Note: every value here is a machine-learned estimate of the named method's result; none was calculated or measured. Some random noise has been added.

With the ML-predicted HSE06 functional, the E_bind (neutral defects, > 0 is attractive) for Ga_Si–Co_Si in diamond cubic elemental silicon (Fd-3m, no. 227) works out to -0.10 eV.
For the segregation energy per dopant atom for substitutional N at the interface of ZrGe on Si (001) (remark: an idealized interface), the ML-predicted r2SCAN value is about -2.6 eV.
In the ML-predicted r2SCAN description of an interstitial Ru atom in the interfacial region of Ni3Ge/Si (111) (remark: an idealized interface), the interface segregation energy is -1.7 eV.
Method: ML-predicted r2SCAN; property: relaxed interfacial work of separation; structure: the Sb (0001)/TaSi2 (10-11) (C40 type) interface with N impurities at 1.3e15 cm⁻² (remark: not checked against measurements); value: about 0.25 J m⁻².
Modelling the Ta2Si (CuAl2 type)/Si (001) interface with an extra Cr atom between lattice sites (remark: an idealized interface) with ML-predicted r2SCAN, one finds that the dopant segregation energy is about -2.18 eV.
The pairing energy for neutral defects (positive = bound) that ML-predicted HSE06 assigns to C on Ge's site next to interstitial O in diamond-cubic Ge (Fd-3m) is 0.7 eV.
